A fitted model's guesses for possibly hypothetical materials (not first-principles results).

When Ca2Fe6GeTe in R-3m is calculated with ML-r²SCAN, the imaginary dielectric function ε_2 (interband only) at 0.75 eV is 35.5.